## CdBiNaTeO6 (Pc, #7)
ML-HSE06 results
predicted band gap: 3.6 eV

## K2ZnMo2O8 (P-4)
ML-HSE06 results
predicted band gap: 5.7 eV

## U2ThNa3Se6 (C2/m, #12)
ML-HSE06 results
predicted band gap: 0.0 eV

## Sc5O10As (P2_1, #4)
ML-HSE06 results
predicted band gap: 5.6 eV